Ga3AlSb4 (P-43m), Sb on Al's site by ML-HSE06 (remark: further charges may be stable) => (1+/0) CTL above the VBM 0.9 eV
SrSc₂Se₄ (Fddd), Fe substituting for Sc by ML-r2SCAN+rVV10 with HSE06 band edges (remark: further charges may be stable) => (1+/0) CTL above the VBM 0.1 eV
Ba₂GaSbO₆ (I4/m), antisite Sb on the Ga sublattice by ML-HSE06 (remark: further charges may be stable) => (1+/0) CTL above the VBM 2.7 eV
Ag3VSe3S (R3m), V vacancy by ML-HSE06 (remark: further charges may be stable) => (1+/0) CTL above the VBM 0.2 eV